Estimated by a model fitted to DFT

Crystal & Functional & Remark & Work of separation [J/m²] \\
\hline
Pt$_3$Si(10$\bar{1}$)/TaN(11$\bar{2}$0) (P$\bar{6}$m2) & ML-estimated r²SCAN+rVV10 & - & 3.5 \\
CaCl$_2$(110)/MoO$_3$(100) & ML-estimated r²SCAN+rVV10 & - & 0.3 \\
Au(001) on Mo2C(110) (ζ-Fe2N structure) & ML-estimated r²SCAN+rVV10 & this method has passed no lab check, and failed one on pairs that react & 3.3 \\
Mo$_2$N(101) with an Ag(111) overlayer & ML-estimated r²SCAN+rVV10 & this method has passed no lab check, and failed one on pairs that react & 2.1 \\
SrTl(111)/ZnAl$_2$O$_4$(111) & ML-estimated r²SCAN+rVV10 & this method failed a lab check: work of separation & 2.7 \\
Fm-3m Cu(110) on P63/mmc Lu(10-11) & ML-estimated r²SCAN+rVV10 & - & 3.5 \\
R-3c CaCO3(0001) on P63/mmc Na3P(10-10) & ML-estimated r²SCAN+rVV10 & - & 0.7 \\
Pd$_{13}$Te$_3$(111)/NiAl(110) & ML-estimated r²SCAN+rVV10 & - & 3.2 \\
Fm-3m TaN(100) on Pm-3m Ni3Ge(100) & ML-estimated r²SCAN+rVV10 & - & 3.8 \\
Ir(100)/Zr$_2$Ni(211) & ML-estimated r²SCAN+rVV10 & - & 6.1 \\
Cr$_5$B$_3$(101)/AlAs(100) & ML-estimated r²SCAN+rVV10 & this method failed a lab check: work of separation & 3.2 \\
LaRh$_2$(110)/LaSn$_3$(110) & ML-estimated r²SCAN+rVV10 & - & 2.8 \\